Surrogate-model predictions

Q: What does ML-predicted HSE06 give for substitutional Be on the Sn site with Be at an interstitial site as its nearest neighbour in litharge-type SnO?
A: The fixed-charge binding energy for Be_Sn(-2) + Be_i(+2) → Be_Sn–Be_i(0) is 2.03 eV.

Task: estimate the ML-estimated HSE06 result for Ga on Si's site next to interstitial N in 4H-SiC.
Answer: fixed-charge binding energy (q = -2) -0.55 eV

Task: estimate the ML-HSE06 result for one B atom in place of a host Si atom next to a single As atom replacing N in orthorhombic Si2N2O.
Answer: binding energy of the +3 complex 3.14 eV

Q: What does surrogate HSE06 give for Zr occupying one Al site paired with Te on the As sublattice at nearest-neighbour distance in B3 AlAs?
A: The binding energy (attraction positive) for Te_As(+1) + Zr_Al(0) → Te_As–Zr_Al(+1) is 0.26 eV.

Q: What does ML-predicted HSE06 give for Si on B's site next to interstitial Co in BN (F-43m)?
A: The binding energy (positive if they attract) (Si_B(+1) + Co_i(0) → Si_B–Co_i(+1)) is 0.56 eV.

Q: What does estimated HSE06 give for a nearest-neighbor pair of a F_i interstitial and zirconium replacing a titanium atom in rutile TiO2 (P42/mnm)?
A: The reaction energy gain for Zr_Ti(0) + F_i(-1) → Zr_Ti–F_i(-1) is 0.04 eV.

Task: estimate the ML-HSE06 result for a single Al atom replacing Zr paired with the Ta-on-Zr substitution at nearest-neighbour distance in HfZrO4 (Pc) (an ordered alloy).
Answer: complex binding energy, Al_Zr(+1) + Ta_Zr(+1) → Al_Zr–Ta_Zr(+2) 0.08 eV

Q: What does ML-estimated r2SCAN give for Cu_Y bound to a nearest-neighbour Y vacancy carrying total charge -4 in bixbyite Y2O3?
A: The migration barrier is 2.11 eV.

Task: estimate the ML-HSE06 result for Ga at a Hf site paired with a N_i interstitial in HfSiO4 (I41/amd) (remark: shallow levels aren't counted).
Answer: +1/0 level relative to the VBM 2.52 eV

Task: estimate the ML-HSE06 result for the 1NN complex of the N interstitial with Mn on the Hf sublattice in ferroelectric orthorhombic HfO2.
Answer: energy released by the reaction Mn_Hf(-1) + N_i(+1) → Mn_Hf–N_i(0) 1.18 eV

Q: What does ML-HSE06 give for Al replacing a Ce atom next to substitutional Y on the Ce sublattice in cubic CeO2?
A: The binding energy (positive if they attract) (Al_Ce(-1) + Y_Ce(-1) → Al_Ce–Y_Ce(-2)) is 0.19 eV.

Q: What does surrogate r2SCAN give for In substituting Zr and migrating via a Zr vacancy in ZrN (rock-salt)?
A: The activation energy for migration is 3.86 eV.

Task: estimate the ML-estimated HSE06 result for the first-neighbour pair formed by As occupying one O site and an interstitial Li atom in rock-salt MgO.
Answer: charge-neutral pair binding energy 4.23 eV

Task: estimate the surrogate HSE06 result for a single Sn atom replacing Zn in the first coordination shell of a single Ba atom replacing Zn in wurtzite ZnO.
Answer: energy lowering upon pairing, Ba_Zn(0) + Sn_Zn(+1) → Ba_Zn–Sn_Zn(+1) -0.04 eV

Task: estimate the ML-predicted HSE06 result for one Li atom in place of a host Si atom directly beside the F interstitial in low quartz (SiO2).
Answer: complex binding energy for total charge -1 1.91 eV

Q: What does ML-estimated HSE06 give for Mg replacing an Al atom paired with Sn substituting for Al in α-Al2O3 (R-3c)?
A: The binding energy (positive if they attract) (between neutral defects) is 5.82 eV.